Surrogate-model predictions

{"formula": "alpha-quartz GeO2", "sg": "P3121", "case": "Al on Ge's site next to Ba on Ge's site", "xc": "ML-estimated DFT-HSE06", "remark": "shallow levels aren't counted", "(2+/+) charge transition level below the CBM [eV]": 4.9}
{"formula": "monoclinic HfO2", "case": "N–Li complex (N_i–Li_i)", "xc": "ML-predicted DFT-HSE06", "remark": "shallow levels aren't counted", "(4+/3+) charge transition level above the VBM [eV]": 0.96}
{"formula": "4H-SiC", "sg": "P63mc", "case": "Pt on Si's site next to Sc on C's site", "xc": "ML-estimated DFT-HSE06", "association energy (> 0 is attractive) for Pt_Si^0 + Sc_C^+ -> (Pt_Si-Sc_C)^+ [eV]": 2.07}
{"formula": "Si", "case": "Sc–vacancy pair moving on the Si sublattice, q=+1", "xc": "estimated DFT-r2SCAN", "migration barrier [eV]": 1.9}
{"formula": "alpha-quartz SiO2", "case": "K–H complex (K_i–H_i)", "xc": "ML-estimated DFT-HSE06", "association energy (> 0 is attractive) for H_i^+ + K_i^+ -> (H_i-K_i)^2+ [eV]": -0.99}
{"formula": "InGaZnO4", "sg": "No. 10", "case": "P–P complex (P_O–P_Ga), an ordered alloy", "xc": "ML-estimated DFT-HSE06", "association energy (> 0 is attractive) for E_F at the CBM [eV]": 1.48}
{"formula": "monoclinic ZrO2", "case": "Te–Ca complex (Te_O–Ca_Zr)", "xc": "ML-predicted DFT-HSE06", "remark": "shallow levels aren't counted", "(4+/2+) charge transition level above the VBM [eV]": 1.18}
{"formula": "Sc2O3", "sg": "No. 206", "case": "Lu_i migration, bixbyite, q=+3", "xc": "surrogate DFT-r2SCAN", "migration barrier [eV]": 2.2}
{"formula": "ZnO", "case": "Sn–Sc complex (Sn_Zn–Sc_Zn)", "xc": "estimated DFT-HSE06", "remark": "shallow levels aren't counted", "(2+/+) charge transition level above the VBM [eV]": 2.03}
{"formula": "α-Al2O3", "sg": "No. 167", "case": "Ta–C complex (Ta_Al–C_Al)", "xc": "ML-DFT-HSE06", "remark": "shallow levels aren't counted", "(3+/+) charge transition level above the VBM [eV]": 3.82}
{"formula": "AlAs", "sg": "F-43m", "case": "N migration by the interstitial mechanism, zinc-blende, charge +1", "xc": "ML-estimated DFT-HSE06", "migration barrier [eV]": 1.63}
{"formula": "HfZrO4", "sg": "No. 7", "case": "Sr–C complex (Sr_Hf–C_O), an ordered alloy", "xc": "estimated DFT-HSE06", "association energy (> 0 is attractive) for C_O^4+ + Sr_Hf^2- -> (C_O-Sr_Hf)^2+ [eV]": 1.91}
{"formula": "h-BN", "sg": "No. 194", "case": "Mo–Mo complex (Mo_B–Mo_B)", "xc": "ML-estimated DFT-HSE06", "association energy (> 0 is attractive) for E_F at midgap [eV]": 0.65}
{"formula": "wurtzite GaN", "sg": "P63mc", "case": "Se on N's site next to interstitial vanadium (V, which isn't a vacancy)", "xc": "ML-DFT-HSE06", "association energy (> 0 is attractive) for Se_N^+ + vanadium_i^3+ -> (Se_N-vanadium_i)^4+ [eV]": -1.37}
{"formula": "2H-WSe2", "case": "Mo–Mn complex (Mo_W–Mn_W)", "xc": "ML-predicted DFT-HSE06", "remark": "shallow levels aren't counted", "(0/−) charge transition level above the VBM [eV]": 1.04}
{"formula": "C", "sg": "No. 227", "case": "C–Y complex (C_i–Y_C)", "xc": "ML-estimated DFT-HSE06", "remark": "shallow levels aren't counted", "(0/−) charge transition level above the VBM [eV]": 3.35}